Estimates, from a fitted model

# ML-estimated band gap [electron-volts]; ML-estimated dielectric constant ε_∞; ML-estimated heat conductivity [W/mK]
P₀.₉₉Zn₀.₀₁: 0.8 9.4 15.8
TaErClO₂: 0.9 5.7 3.17
H4C5ClO: 3.3 2.92 2.37
Fe₂Ag₂Bi₂Se₃Cl₈: 1.6 5.8 0.486
Rb₂S₀.₀₆Se₀.₉₄Br₆: 2.0 4.74 0.53
Mo₀.₃₂W₀.₆₈S₂: 2.0 11.5 81
LiSn₂P₃ (#36): 1.5 9.2 5.9
Rb₃Ge₂Cl₇: 3.7 3.02 0.58